Learned estimates of DFT results for known or invented materials:

ML-r2SCAN+rVV10 with HSE06 band edges run on film of Mg2PN3(100) on trigonal SiO2(01-11) finished: valence band step from SiO2 to Mg2PN3 = 3.47 eV